Pm-3m YAg(111) on Pnna GeAsSe(001) was studied in ML-r2SCAN+rVV10 (remark: this method failed a lab check), where its work of separation equals 2.86 J/m².
Within ML-r2SCAN+rVV10, a film of GaSb(111)B on GaSe(0001) [P6_3/mmc] (remark: this method failed a lab check) is found to have a work of separation of 0.26 J/m².
Within ML-r2SCAN+rVV10, a film of K2O(110) on RbO(011), lattice match 2 (remark: this method failed a lab check) is found to have a work of separation of 0.38 J/m².
Within ML-r2SCAN+rVV10, a film of Bi3Se4(0001) on BiNbO4(010) (remark: this method failed a lab check) is found to have a work of separation of 0.24 J/m².
Within ML-r2SCAN+rVV10, a film of Hf2S(10-10) on GaP(111)B (remark: this method failed a lab check) is found to have a work of separation of 2.22 J/m².
a film of IrO2(110) on ZrS3(001) was studied in ML-r2SCAN+rVV10 (remark: this method failed a lab check), where its work of separation equals 0.53 J/m².
a film of Ga(001) on cubic C(110) was studied in ML-r2SCAN+rVV10 (remark: this method failed a lab check), where its work of separation equals 3.15 J/m².
a film of HoMg(110) on AgBr(100) was studied in ML-r2SCAN+rVV10 (remark: this method failed a lab check), where its work of separation equals 2.00 J/m².
Within ML-r2SCAN+rVV10, a film of PtP2(110) on Sc2Se3(001) (remark: this method failed a lab check) is found to have a work of separation of 1.00 J/m².
a film of Rh(111) on Sr2Ge(100) was studied in ML-r2SCAN+rVV10 (remark: this method failed a lab check), where its work of separation equals 2.12 J/m².
Within ML-r2SCAN+rVV10, a film of Ti4O5(001) on Si(100) (remark: this method failed a lab check) is found to have a work of separation of 1.83 J/m².
a film of DyH2(111) on Xe(110) was studied in ML-r2SCAN+rVV10 (remark: this method failed a lab check), where its work of separation equals 0.15 J/m².
a film of AlSb(110) on BaSnO3(100) was studied in ML-r2SCAN+rVV10 (remark: this method failed a lab check), where its work of separation equals 1.51 J/m².
Within ML-r2SCAN+rVV10, a film of LuNbO4(010) on MoSi2(001) (remark: this method failed a lab check) is found to have a work of separation of 1.28 J/m².
Within ML-r2SCAN+rVV10, a film of SmSF(001) on PdP2O6(010) (remark: this method failed a lab check) is found to have a work of separation of 0.53 J/m².
Within ML-r2SCAN+rVV10, a film of Cu(111) on LaBi(100) (remark: this method failed a lab check) is found to have a work of separation of 1.73 J/m².
Within ML-r2SCAN+rVV10, a film of AlAs(110) on NdN(100) (remark: this method failed a lab check) is found to have a work of separation of 0.95 J/m².
Within ML-r2SCAN+rVV10, a film of YNi2(111) on SrSe(100), lattice match 2 (remark: this method failed a lab check) is found to have a work of separation of 1.07 J/m².
Within ML-r2SCAN+rVV10, P63/mmc CuS(0001) on I-42d AgInSe2(101) (remark: this method failed a lab check) is found to have a work of separation of 0.79 J/m².
Within ML-r2SCAN+rVV10, a film of Cu(100) on SrGeO3(11-1), lattice match 2 (remark: this method failed a lab check) is found to have a work of separation of 0.77 J/m².
a film of La2Zr2O7(110) on CuInSe2(110) was studied in ML-r2SCAN+rVV10 (remark: this method failed a lab check), where its work of separation equals 0.63 J/m².
Within ML-r2SCAN+rVV10, a film of GeAsSe(001) on K3P(10-10) (remark: this method failed a lab check) is found to have a work of separation of 0.38 J/m².
a film of Ni2In3(0001) on YOF(0001) was studied in ML-r2SCAN+rVV10 (remark: this method failed a lab check), where its work of separation equals 0.40 J/m².
a film of SrGeO3(10-1) on AgInSe2(101) was studied in ML-r2SCAN+rVV10 (remark: this method failed a lab check), where its work of separation equals 0.69 J/m².
Within ML-r2SCAN+rVV10, a film of Ti3Se4(10-10) on GaAs(110) (remark: this method failed a lab check) is found to have a work of separation of 1.01 J/m².
a film of BaAg2(112) on Te2O5(001) was studied in ML-r2SCAN+rVV10 (remark: this method failed a lab check), where its work of separation equals 2.07 J/m².
Within ML-r2SCAN+rVV10, a film of CuGaTe2(110) on trigonal SiO2(10-10) (remark: this method failed a lab check) is found to have a work of separation of 1.25 J/m².
Within ML-r2SCAN+rVV10, a film of CuGaTe2(110) on NbAs2(20-1), lattice match 4 (remark: this method failed a lab check) is found to have a work of separation of 0.96 J/m².
Fm-3m TiC(100) on P-6c2 BaTiSi3O9(0001) was studied in ML-r2SCAN+rVV10 (remark: this method failed a lab check), where its work of separation equals 1.38 J/m².
a film of Pt2Si3(0001) on Ta2O5(110) was studied in ML-r2SCAN+rVV10 (remark: this method failed a lab check), where its work of separation equals 1.52 J/m².
a film of Mg(0001) on Na2S(111) was studied in ML-r2SCAN+rVV10 (remark: this method failed a lab check), where its work of separation equals 0.28 J/m².
a film of RuGa2(010) on WSe2(0001) was studied in ML-r2SCAN+rVV10 (remark: this method failed a lab check), where its work of separation equals 0.61 J/m².